YIr₆Ge₄ in P6̄m2 | ML-r2SCAN meta-GGA | free-carrier plasma frequency 2.87 eV
KGaSn7 in P-43m | ML-r2SCAN meta-GGA | K0 39.2 GPa
Y₂FeMnI₂ in Pc | ML-r2SCAN meta-GGA | shear elastic modulus 17.1 GPa
La₃O₂Al₉ in Immm | ML-r2SCAN meta-GGA | free-carrier plasma frequency 3.22 eV
Ni4Pd3Cu in R-3m, neutral Ni vacancy, Ni-rich | ML-r2SCAN meta-GGA | formation enthalpy 0.97 eV
FrSiNH₄F₁₄ in P6₃/m | ML-GW (G0W0 from r²SCAN) | predicted energy gap 10.44 eV
Li₂Cr(SO₄)₂ in P2₁/c | ML-r²SCAN+U (remark: without LO-TO splitting) | highest phonon wavenumber at q = 0 (without LO–TO splitting) 1241 cm^-1
LaOF in F-43m, (310) surface, from the bulk band edges | ML-HSE06 hybrid DFT | ionisation energy 6.56 eV
Ca₂CuHfSe₅ in Cmc2₁ | ML-r2SCAN meta-GGA | free-carrier plasma frequency 1.75 eV
a-SiO₂/a-HfO₂ heterostructure with a ternary oxide interlayer of 75 cation% Dy and 25 cation% Ag | ML-r2SCAN meta-GGA (remark: a learned potential made the glass; this method failed a lab check; the HfO2 is largely crystalline) | Vt shift -0.685 V
Be₅Au contact on H-terminated diamond(110) | ML-r²SCAN with HSE06 band edges (remark: this method failed a lab check) | ΦBn 4.91 eV
K8As2Te in Immm | ML-r²SCAN+rVV10 | electron band mass 0.217 m_e
Ta(110) (Im3̄m)/GeAsS(001) (Pnna) stack | ML-r²SCAN+rVV10 with HSE06 band edges (remark: this method failed a lab check) | ΦBn 1.45 eV
LaSn₃ contact on 6H-SiC(0001̄) | ML-r²SCAN with HSE06 band edges (remark: this method failed a lab check) | ΦBn 2.27 eV
Ti₄CdC₃ in P6₃/mmc | ML-r2SCAN meta-GGA | free-carrier plasma frequency 3.11 eV
MgGa2 on InGaP2(001) | ML-r²SCAN with HSE06 band edges (remark: this method failed a lab check) | ΦBn 0.70 eV